monoclinic VAs2O5 in C2/c, monoclinic by ML-r²SCAN+U and HSE06 → band center of the strongest IR absorption 671 cm⁻¹
monoclinic CaAsO3 in C2/c, monoclinic by ML-r²SCAN+U → c-axis electron effective mass 1.1 m₀
NaSnP in P-3m1, at 300 K by ML-r²SCAN+rVV10 → frequency below which phonons contribute 90% of κL 113 cm⁻¹
tetragonal SmAg4Cd2 in I4/mmm, tetragonal by ML-r2SCAN meta-GGA → atomisation energy per atom 2.8 eV/atom